Estimates, from a fitted model

compound | ML-estimated bandgap [electronvolts]
InP0.9Sb0.1: 1.1
Cs5CoO4: 1.5
Ca4TlV3Fe6O21: 1.8
Ba0.94Ca0.06Gd2Te4: 1.3
La3CuSiSe7: 2.1
K2Si3CO9: 7.3
Al2TeS4: 2.5
RbCd3As3O11: 3.7
K2MnTePb2O9: 1.7
Cs2SnF2Br4: 3.2
VS0.25Se0.75: 0.46
Lu0.23Y0.77PO4: 8.3
MgS0.95Te0.05: 4.8
MgTi4N6: 1.3
Ag0.75Au0.25Cu2TaSe4: 2.2
MgGe0.85Si0.15As2: 1.5
LaCuS0.8W0.2O: 2.4
KTaAgS3: 1.5
Cs3Ce0.4Sb1.6Br9: 2.3
AsIO: 2.5
BaZnSiS4: 4.3
ordered Li2Zn2Te0.5SeS1.5: 2.9
AsClS2Zn3: 2.2
CeEuTlS3: 1.8
BaCr2Se4: 1.1
Cu(NCeS)2: 1.2
Ti0.1Zr0.9S3 (space group P21/m): 1.8
Ag0.36Cu1.44Se: 1.0
CuGa0.32In0.68S2 (space group I-42d): 1.7
Zn2GaCuSe4: 1.8
Zn0.66Co0.34O: 3.0
Al0.9Ga0.1Sb0.1P0.9: 2.0